Surrogate-model predictions

crystal & space group & system & method & remark & result \\
\hline
β-Si3N4 & - & complex of substitutional Y on the Si sublattice and a vacant N site & surrogate HSE06 & shallow levels aren't counted & 0/-1 level, VBM-referenced 3.33 eV \\
monoclinic HfO2 & - & Re on the Hf site next to an extra, interstitial O atom & ML-estimated HSE06 & shallow levels aren't counted & -1/-2 level, VBM-referenced 4.1 eV \\
wurtzite AlN & P63mc & complex of arsenic on the nitrogen site and lithium in place of one aluminum atom & ML-estimated HSE06 & shallow levels aren't counted & transition level above valence band (-1/-2) 3.18 eV \\
fluorite CaF2 & - & Ag at a site normally held by Ca directly beside P occupying one F site & ML-HSE06 & shallow levels aren't counted & thermodynamic 0/-1 level above the valence band 4.5 eV \\
InGaZnO4 & P2/m & Cd on Ga's site next to Sr on Zn's site, an ordered alloy & ML-HSE06 & shallow levels aren't counted & +1/0 ionization level above the VBM 0.27 eV \\
bixbyite In2O3 & Ia-3 & nearest-neighbour configuration of a single Ti atom replacing In and one Mo atom in place of a host In atom & surrogate HSE06 & shallow levels aren't counted & transition level above valence band (+3/+2) 2.07 eV \\
bulk hexagonal BN & - & Lu_B substitutional defect immediately neighbouring Zr at a site normally held by B & ML-predicted HSE06 & shallow levels aren't counted & location of ε(+2/+1) above the valence band edge 0.38 eV \\
m-ZrO2 & - & substitutional beryllium on the zirconium sublattice paired with an extra, interstitial nitrogen atom & ML-estimated HSE06 & shallow levels aren't counted & -3/-4 thermodynamic level (from VBM) 4.25 eV \\
Hf0.5Zr0.5O2 in hafnia's polar orthorhombic form, with Hf and Zr in alternate (001) planes & - & La_Hf substitution paired with a Li_Hf substitution & ML-HSE06 & shallow levels aren't counted & transition level above valence band (-2/-4) 2.03 eV \\
hexagonal GaN & - & complex of Al substituting for Ga and the Ni interstitial at nearest-neighbour separation & ML-estimated HSE06 & shallow levels aren't counted & +1/0 level, VBM-referenced 1.83 eV \\
4H-SiC & P63mc & Mg_Si substitution next to a silicon atom occupying a carbon site & surrogate HSE06 & shallow levels aren't counted & position of the 0/-1 level above the VBM 1.39 eV \\
bulk 2H-MoS2 & - & I on S's site next to a vacancy of S & ML-estimated HSE06 & shallow levels aren't counted & +1/0 level relative to the VBM 0.35 eV \\
zinc-blende InP & F-43m & nearest-neighbour configuration of the F_P substitutional defect and one Fe atom in place of a host In atom & surrogate HSE06 & shallow levels aren't counted & +1/-1 level, VBM-referenced 1.3 eV \\
cubic BAs & - & substitutional Sc on the B sublattice next to a Cu atom at an interstitial site & surrogate HSE06 & shallow levels aren't counted & transition level for +1/-1 relative to the VBM 1.71 eV \\
Si2N2O & Cmc21 & Al on Si's site next to interstitial Mn & ML-predicted HSE06 & shallow levels aren't counted & transition level for 0/-1 relative to the VBM 4.73 eV \\
zincite (ZnO) & - & Fe in place of one Zn atom paired with Mg in place of one Zn atom & surrogate HSE06 & shallow levels aren't counted & +1/0 thermodynamic level (from VBM) 1.82 eV \\